ML estimates for possibly hypothetical materials (not calculations)

ML-r2SCAN+rVV10 gives C₂₀H₁₇GeN (space group P1̄) a heat of formation of 0.04 eV per atom.
ML-r2SCAN+U gives Ca3HfO5 (space group Pbca) a B0 of 120 GPa.